# Output of a DFT surrogate for real and hypothetical materials (not simulated directly)

Calculations on Sr3Mg9Cd2Te13S (space group P1) (300 K) with ML-r2SCAN+rVV10 yield a lattice thermal conductivity without isotope scattering of 0.7 W m⁻¹ K⁻¹.
Calculations on aluminum boron lanthanum oxide glass (B/(Al+B+La) = 0.05, La/(Al+B+La) = 0.04) with ML-DFT (r2SCAN) (remark: a learned potential made the glass) yield a static relative permittivity of 9.
With ML-DFT (r2SCAN), we obtain for Ba3MgF8 (space group Pm-3m) an estimated band-gap energy of 7.3 eV.
With ML-DFT (r2SCAN), we obtain for the (11-20) face of Ce5Y3N8 (space group R-3m) an electron work function of 2.0 eV.
Calculations on substitutional yttrium on the cerium site in CeHf3O8 (space group P-1) with ML-DD-RSH-CAM (remark: further charges may be stable) yield a (+1/0) defect level above the top of the valence band of 1.0 eV.
With ML-DFT (r2SCAN), we obtain for Y4MgTe3Se3O (space group R3) an effective mass of electrons of 1.1 m_0.
Calculations on Ni3Au3Te8 (space group R-3m) with ML-r2SCAN+rVV10 yield an estimated band-gap energy of 0.0 eV.
With ML-r2SCAN+rVV10, we obtain for the (10-1) face of KLiPbO3 (space group P21/m) a surface energy of 0.7 J m-2.
Calculations on the (100) face of Ga2Ag4B4O11 (space group I-4) with an ML model of the study of adsorption in HSE06+D4 (starting from r2SCAN+rVV10's structures) yield an adsorption energy of sulfur from HSE06 with the D4 dispersion correction of 0.0 eV.
Calculations on substitutional nitrogen on the oxygen site in C16H16O5Cu (space group P-1) with ML-r2SCAN+rVV10 with HSE06 band edges (remark: further charges may be stable) yield a (+1/0) defect level above the top of the valence band of 0.2 eV.
Calculations on S vacancy in K2BaTiS5 (space group P21) with ML-DD-RSH-CAM (remark: further charges may be stable) yield a (0/−1) defect level above the top of the valence band of 2.5 eV.
With an ML model of a learned potential, we obtain for As–Te–Se glass (59 at.% As, 21 at.% Te and 20 at.% Se) a density ρ of 4.8 g/cm^3.
Calculations on the a-SiO2/a-HfO2 interface with In–Ti oxide interlayer (cation ratio 50:50) with ML-DFT (r2SCAN) (remark: a learned potential made the glass; this method failed a lab check; the HfO2 is largely crystalline) yield a threshold voltage shift of -0.09 V.
Calculations on the (20-1) face of ScPd2 (space group C2) with ML-DFT (r2SCAN) yield an electron work function of 4.0 eV.
With ML-r2SCAN+rVV10, we obtain for Sr5CaThO8 (space group C2/c) an estimated band-gap energy of 4.1 eV.
With ML-hybrid DFT (HSE06), we obtain for the (001) face of MnTi25O52 (space group I-4) (from the bulk band edges) an ionization potential (IP) of 8.0 eV.